Estimated by a model fitted to DFT

compound & theory & remark & result \\
\hline
Fm-3m RbBr(110) on R-3m NaHF2(01-12) & ML-estimated r2SCAN+rVV10 & - & separation work 0.3 J/m² \\
P63/mmc ZrNi3(0001) on Fm-3m Ni(111) & ML-estimated r2SCAN+rVV10 & - & separation work 4.3 J/m² \\
tetragonal tetrapalladium sulfide (100) deposited on rhombohedral LaCuO$_{3}$ (10-14) & ML-estimated r2SCAN+rVV10 & - & separation work 2 J/m² \\
Pm-3n Nb3Te(100) on Pm-3m LuMg(100) & ML-estimated r2SCAN+rVV10 & - & separation work 3.2 J/m² \\
fcc copper (111) deposited on cubic lanthanum aluminate (110) & ML-estimated r2SCAN+rVV10 & this method failed a lab check: work of separation & separation work 1.1 J/m² \\
cubic HfPdSn (110) deposited on cubic MgSe$_{2}$ (110) & ML-estimated r2SCAN+rVV10 & - & separation work 2.4 J/m² \\
P6322 Ni3N(10-11) on R-3m RbYS2(10-14) & ML-estimated r2SCAN+rVV10 & this method failed a lab check: work of separation & separation work 1.3 J/m² \\
Pt$_{3}$Sn (111)/hafnium germanate (112) (scheelite structure) & ML-estimated r2SCAN+rVV10 & this method failed a lab check: a work of adhesion's change between two substrates & ideal work of separation (W$_{sep}$) 1.3 J/m² \\
orthorhombic AgCu$_{2}$PS$_{4}$ (010) deposited on δ-ZnCl$_{2}$ (100) & ML-estimated r2SCAN+rVV10 & - & separation work 0.6 J/m² \\
orthorhombic palladium tetrafluoride (100) deposited on tetragonal La$_{2}$Pd$_{2}$O$_{5}$ (110) & ML-estimated r2SCAN+rVV10 & - & separation work 2.8 J/m² \\
strontium (001)/vanadium nitride (110) (rock salt structure) & ML-estimated r2SCAN+rVV10 & this method has passed no lab check, and failed one on pairs that react & ideal work of separation (W$_{sep}$) 2.2 J/m² \\
orthorhombic magnesium heptaboride (011) deposited on orthorhombic ruthenium diantimonide (010) & ML-estimated r2SCAN+rVV10 & - & separation work 1.9 J/m² \\
Ce(111) on YF3(010) (β-YF3 structure) & ML-estimated r2SCAN+rVV10 & this method failed a lab check: a work of adhesion's change between two substrates & ideal work of separation (W$_{sep}$) 0.7 J/m² \\
Cmcm CaTi2O4(010) on Pn-3m Cu2O(111) & ML-estimated r2SCAN+rVV10 & this method failed a lab check: work of separation & separation work 2.5 J/m² \\
orthorhombic lanthanum yttrium oxide (100) deposited on tetragonal AgLaOS (102) & ML-estimated r2SCAN+rVV10 & - & separation work 1.1 J/m² \\
cubic silver phosphate (100) deposited on cubic copper(I) iodide (100) & ML-estimated r2SCAN+rVV10 & - & separation work 0.7 J/m² \\
rhombohedral nickel subsulfide (10-11) deposited on perovskite calcium stannate (010) & ML-estimated r2SCAN+rVV10 & this method failed a lab check: work of separation & separation work 1.4 J/m² \\
bcc molybdenum (100) deposited on hexagonal SrPd$_{5}$ (10-10) & ML-estimated r2SCAN+rVV10 & - & separation work 4.5 J/m² \\
monoclinic indium tantalate (11-1) deposited on rhombohedral NaTlO$_{2}$ (10-14) & ML-estimated r2SCAN+rVV10 & - & separation work 1.1 J/m² \\
Cmcm TiSi2(010) on Cc Cu2SiS3(010) & ML-estimated r2SCAN+rVV10 & this method failed a lab check: work of separation & separation work 2 J/m² \\
tetragonal Ti$_{4}$O$_{5}$ (101) deposited on tetragonal TiGa$_{3}$ (101) & ML-estimated r2SCAN+rVV10 & - & separation work 3 J/m² \\
rhombohedral PtTe (0001) deposited on hexagonal YCu$_{5}$ (10-10) & ML-estimated r2SCAN+rVV10 & - & separation work 1.8 J/m² \\
Au(111) on Sr-ended SrZrO3(101) (orthorhombic perovskite structure) & ML-estimated r2SCAN+rVV10 & this method failed a lab check: a work of adhesion's change between two substrates & ideal work of separation (W$_{sep}$) 0.9 J/m² \\
orthorhombic ruthenium diarsenide (010) deposited on rhombohedral boron subarsenide (01-12) & ML-estimated r2SCAN+rVV10 & - & separation work 3.5 J/m² \\
aluminum (001)/yttrium orthoaluminate (100) (orthorhombic perovskite structure) & ML-estimated r2SCAN+rVV10 & this method failed a lab check: a work of adhesion's change between two substrates & ideal work of separation (W$_{sep}$) 1.4 J/m² \\
rhombohedral cesium oxide (10-14) deposited on tetragonal CdZnTe$_{2}$ (001) [zincblende (100)] & ML-estimated r2SCAN+rVV10 & - & separation work 0.4 J/m² \\
P63/mmc AlTi4N3(0001) on Pm-3m ScRh3(110) & ML-estimated r2SCAN+rVV10 & - & separation work 5.2 J/m² \\
cubic ScPd$_{3}$ (111) deposited on hexagonal tungsten diselenide (0001) & ML-estimated r2SCAN+rVV10 & this method failed a lab check: work of separation & separation work 1.2 J/m² \\
C2/c LiTa3O8(110) on P63/mmc LiNbO2(0001) & ML-estimated r2SCAN+rVV10 & - & separation work 0.8 J/m² \\
hexagonal gallium(II) sulfide (0001) deposited on trigonal silica (10-10) & ML-estimated r2SCAN+rVV10 & - & separation work 0.3 J/m² \\
nickel (001)/Ca-terminated calcium zirconate (010) (orthorhombic perovskite structure) & ML-estimated r2SCAN+rVV10 & this method failed a lab check: a work of adhesion's change between two substrates & ideal work of separation (W$_{sep}$) 1.5 J/m² \\
F-43m CdTe(110) on Pnma PbCl2(100) & ML-estimated r2SCAN+rVV10 & - & separation work 0.3 J/m² \\